Values estimated by a neural network for materials that may not exist (not first-principles results).

formula & symmetry & method & plasma energy in r2SCAN [eV] \\
\hline
Hf₃Ni₂Cu₄ & P-62m & an ML model of the bands' velocities (r2SCAN, with PBEsol's spin-orbit correction) & 3.64 \\